Estimated by a model fitted to DFT

compound; method; remark; result
Fm-3m TbTe(100) on Fm-3m HfN(100); ML-predicted r2SCAN+rVV10; -; work of separation per unit area 1.18 J m⁻²
cubic ZrO2(111) on a cubic GaN(111)A substrate; ML-predicted r2SCAN+rVV10; -; work of separation per unit area 2.21 J m⁻²
Fm-3m PbSe(100) on I-4 BAsO4(100); ML-predicted r2SCAN+rVV10; -; work of separation per unit area 0.29 J m⁻²
orthorhombic Au2O3(110) on a PuBr3-type DyCl3(010) substrate; ML-predicted r2SCAN+rVV10; -; work of separation per unit area 0.92 J m⁻²
Ce(001)/corundum-type Al2O3(11−20); ML-predicted r2SCAN+rVV10; this method failed a lab check: a work of adhesion's change between two substrates; interface separation energy 1.84 J m⁻²
tetragonal TiAl(101) on a cubic YZn(110) substrate; ML-predicted r2SCAN+rVV10; -; work of separation per unit area 2.8 J m⁻²
P63/mmc Tm(10-11) on P4/nmm CuMnAs(100); ML-predicted r2SCAN+rVV10; -; work of separation per unit area 2.88 J m⁻²
NaCl-type NaI(100) on a tetragonal BaSe3(001) substrate; ML-predicted r2SCAN+rVV10; -; work of separation per unit area 0.2 J m⁻²